Surrogate-model predictions

Within estimated HSE06, the nearest-neighbour configuration of Na substituting for Hf and an empty O lattice site in o-HfO2 in Pca21 is found to have a defect-pair binding energy for Na_Hf(-3) + v_O(0) → Na_Hf–v_O(-3) of 0.26 eV.

Within surrogate HSE06, Y replacing an Al atom beside W at an Al site in wurtzite AlN is found to have a binding energy (positive if they attract) (W_Al(+3) + Y_Al(0) → W_Al–Y_Al(+3)) of 0.06 eV.

Within surrogate HSE06, I on N's site next to P on Ga's site in wurtzite GaN is found to have a binding energy at E_F = mid-gap of -1.55 eV.

Within ML-HSE06, Sn substituting for Si and interstitial Fe side by side in 4H-SiC is found to have a binding energy of the 0 complex of 0.07 eV.

Within estimated HSE06, a complex of Fe substituting for Al and the H interstitial at nearest-neighbour separation in corundum (Al2O3) is found to have a binding energy at E_F = mid-gap of 1.03 eV.

Substitutional Nb on the Zr sublattice paired with a Na_i interstitial in monoclinic ZrO2 was studied in ML-estimated HSE06, where its fixed-charge binding energy for Nb_Zr(0) + Na_i(+1) → Nb_Zr–Na_i(+1) equals 0.18 eV.